Machine-learning estimates, not calculations

P-43m Cu3TaSe4(100) on Cmc21 Cs2Se3(010); ML-r²SCAN+rVV10; work of separation 0.7 J/m²
cubic CoSi(100)/cubic MnO(100) stack; ML-r²SCAN+rVV10 (remark: this method failed a lab check: work of separation); work of separation 1.88 J/m²
Pm-3m CsBr(110) on Pnnm In4Se3(010); ML-r²SCAN+rVV10; work of separation 0.21 J/m²
tetragonal Fe₂B(001)/cubic LaTe(100) stack; ML-r²SCAN+rVV10; work of separation 1.99 J/m²
P42/mnm V8N(110) on I4/mmm Ba2ZnN2(001); ML-r²SCAN+rVV10 (remark: this method failed a lab check: work of separation); work of separation 2.18 J/m²
orthorhombic PtGe(101)/orthorhombic Hf₃AlN(001) stack; ML-r²SCAN+rVV10; work of separation 3.27 J/m²
tetragonal CuAu(101)/hexagonal WC(101̄1) stack; ML-r²SCAN+rVV10; work of separation 3.23 J/m²
fcc Ni(111)/orthorhombic PbBr₂(101) stack; ML-r²SCAN+rVV10 (remark: this method failed a lab check: work of separation); work of separation 0.89 J/m²
tetragonal SnO₂(101)/tetragonal KAgO(101) stack; ML-r²SCAN+rVV10; work of separation 0.91 J/m²
monoclinic BiVO₄(010)/tetragonal Cu₂ZnGeS₄(001) stack; ML-r²SCAN+rVV10; work of separation 0.77 J/m²
orthorhombic CaTiO₃(001)/monoclinic SrGa₄O₇(001) stack; ML-r²SCAN+rVV10; work of separation 1.3 J/m²
δ-NbN(100)/orthorhombic BaAg₂(011) stack; ML-r²SCAN+rVV10; work of separation 1.07 J/m²
orthorhombic BaAg₂(121)/columbite MgNb₂O₆(100) stack; ML-r²SCAN+rVV10 (remark: this method failed a lab check: work of separation); work of separation 1.78 J/m²
cubic ThN(100)/cubic ZrO₂(110) stack; ML-r²SCAN+rVV10 (remark: this method failed a lab check: work of separation); work of separation 1.7 J/m²
cubic Ca(110)/tetragonal WSi₂(110) stack; ML-r²SCAN+rVV10; work of separation 2.02 J/m²
cubic Ir(100)/tetragonal AgInS₂(110) stack; ML-r²SCAN+rVV10 (remark: this method failed a lab check: work of separation); work of separation 2.76 J/m²
cubic RbCl(100)/hexagonal LaBr₃(112̄0) stack; ML-r²SCAN+rVV10; work of separation 0.2 J/m²
rhombohedral NaHF₂(011̄2)/orthorhombic BaPbO₃(121) stack; ML-r²SCAN+rVV10; work of separation 0.71 J/m²
cubic HfN(100)/trigonal TiTe₂(0001) stack; ML-r²SCAN+rVV10; work of separation 1.5 J/m²
rutile RuO₂(100)/triclinic CaGe₂O₅(010) stack; ML-r²SCAN+rVV10 (remark: this method failed a lab check: work of separation); work of separation 1.25 J/m²
cubic K₂SnCl₆(111)/InSe(0001) [P6₃/mmc] stack; ML-r²SCAN+rVV10; work of separation 0.23 J/m²
I4/mcm Zr2Ni(101) on P-3m1 Ti2O(0001); ML-r²SCAN+rVV10; work of separation 3.9 J/m²
monoclinic Gd₃BiO₃(100)/cubic LiBr(100) stack; ML-r²SCAN+rVV10; work of separation 0.59 J/m²
hexagonal Pd₂Si(0001)/rhombohedral YI₃(0001) stack; ML-r²SCAN+rVV10 (remark: this method failed a lab check: work of separation); work of separation 0.46 J/m²